A fitted model's guesses for materials that may not exist (not calculations):

When melt-quenched amorphous BaO-TeO$_2$-Ga$_2$O$_3$ (26.2 mol% TeO$_2$ and 4.7 mol% Ga$_2$O$_3$, balance BaO) is calculated with ML-r2SCAN+rVV10 (remark: a learned potential made the glass), the density is 5.46 g/cm³.
When tetragonal Al1 Ge1 Pd2 Sr1 (P4/nmm, no. 129) is calculated with ML-r²SCAN, the energy of formation is -0.78 eV/atom.
When trigonal As2 La1 Pd2 (P$\bar{3}$m1, no. 164) is calculated with ML-r²SCAN, the plasma frequency is 4.36 eV.
We ran ML-r²SCAN on the (001) face of tetragonal Ge2 Ho1 Rh2 (I4/mmm, no. 139) and found that its adsorption energy of H by r2SCAN is -0.13 eV.